Rough figures, taken from calculations and perturbed at random

| Compound | Symmetry | System | Method | Remark | Result |
|---|---|---|---|---|---|
| rock-salt MgO | - | substitutional Ti on the Mg sublattice paired with the Mg vacancy | approximate HSE06 | - | binding energy, neutral complex from neutral partners 8.14 eV |
| monoclinic HfO2 | P21/c | Ca on the Hf sublattice immediately neighbouring the Ca_Hf substitutional defect | approximate HSE06 | - | binding energy (positive if they attract) (Ca_Hf(-2) + Ca_Hf(-2) → Ca_Hf–Ca_Hf(-4)) -0.86 eV |
| α-Al2O3 | R-3c | C_O-Zr_Al complex | approximate HSE06 | - | binding energy associated with C_O(-2) + Zr_Al(+1) → C_O–Zr_Al(-1) 2.11 eV |
| α-quartz SiO2 | - | Mg on Si's site next to Mg on Si's site | approximate HSE06 | Mg_Si–Mg_Si can rearrange into a lower defect; the host may rearrange around Mg_Si(0) | charge-conserving binding energy for Mg_Si(0) + Mg_Si(0) → Mg_Si–Mg_Si(0) 3.75 eV |
| cassiterite (SnO2) | - | Ta_Sn-V_Sn complex | approximate HSE06 | the host may rearrange around Ta_Sn–v_Sn(0); Ta_Sn–v_Sn can rearrange into a lower defect; v_Sn(0) can rearrange into a lower defect; the host may rearrange around v_Sn(0); v_Sn can rearrange into a lower defect | charge-neutral pair binding energy 2.82 eV |
| bixbyite Y2O3 | - | Hf at a site normally held by Y next to F at a site normally held by O | approximate HSE06 | - | binding energy (positive if they attract) (between neutral defects) 0.28 eV |
| germanium | - | one S atom in place of a host Ge atom in the first coordination shell of one C atom in place of a host Ge atom | approximate HSE06 | - | pair binding energy for a Fermi level at mid-gap 1 eV |
| wurtzite GaN | P63mc | cadmium atom occupying a gallium site next to interstitial beryllium | approximate HSE06 | - | binding energy (positive if they attract) (Fermi level at the valence band's top) 0.9 eV |
| zinc-blende ZnTe | - | nearest-neighbour pair of the V_Zn defect and the N_Te substitutional defect | approximate HSE06 | N_Te–v_Zn can rearrange into a lower defect | complex binding energy for total charge -2 0.02 eV |
| bulk 2H-MoS2 | - | F_S substitutional defect and the S monovacancy side by side | approximate HSE06 | - | binding energy at E_F = mid-gap 0.29 eV |
| cuprite Cu2O | - | substitutional Mg on the Cu sublattice next to Na substituting for Cu | approximate HSE06 | - | binding energy when E_F lies at mid-gap 0.38 eV |
| CuAu-type InGaAs2 | - | complex of Si substituting for Ga and a vacant Ga site at nearest-neighbour separation, an ordered alloy | approximate HSE06 | Si_Ga–v_Ga can rearrange into a lower defect; v_Ga can rearrange into a lower defect | binding energy (positive if they attract) (Si_Ga(+1) + v_Ga(-2) → Si_Ga–v_Ga(-1)) 1.2 eV |
| 4H-SiC | - | substitutional B on the C site next to an empty Si lattice site | approximate HSE06 | B_C–v_Si can rearrange into a lower defect; v_Si can rearrange into a lower defect | binding energy (positive if they attract) (Fermi level at the valence band's top) 2.92 eV |
| bixbyite In2O3 | - | complex of aluminum substituting for indium and magnesium on the indium site | approximate HSE06 | - | equilibrium binding energy at mid-gap 0.07 eV |
| zinc-blende GaSb | - | substitutional Te on the Sb site with an interstitial H atom as its nearest neighbour | approximate HSE06 | the host may rearrange around Te_Sb–H_i(0) | neutral complex dissociation energy 1.23 eV |
| monoclinic ZrO2 | P21/c | carbon in place of one oxygen atom paired with silicon replacing a zirconium atom | approximate HSE06 | - | binding energy (attraction positive) for C_O(+3) + Si_Zr(0) → C_O–Si_Zr(+3) 2.47 eV |
| crystalline InGaZnO4, with Ga and Zn ordered in rows | - | nearest-neighbor pair of a hydrogen atom at an interstitial site and magnesium in place of one zinc atom | approximate HSE06 | - | binding energy (positive if they attract) (Mg_Zn(0) + H_i(+1) → Mg_Zn–H_i(+1)) 0.09 eV |
| HfSiO4 | I41/amd | F_O-P_Si pair | approximate HSE06 | the host may rearrange around F_O(-1) | binding energy for F_O(-1) + P_Si(+1) → F_O–P_Si(0) 2.22 eV |
| hexagonal La2O3 | P-3m1 | Ge replacing a La atom next to N on the O site | approximate HSE06 | - | binding energy for all-neutral constituents 2.66 eV |
| wurtzite AlN | - | Be on Al's site next to Ca on Al's site | approximate HSE06 | - | binding energy (positive if they attract) (Fermi level at mid-gap) -0.35 eV |
| sinoite (Si2N2O) | - | P on Si's site next to P on Si's site | approximate HSE06 | - | binding energy (positive if they attract) (P_Si(+1) + P_Si(+1) → P_Si–P_Si(+2)) -1.18 eV |
| β-Ga2O3 | - | F on O's site next to interstitial H | approximate HSE06 | - | binding energy with pair and constituents neutral 0.33 eV |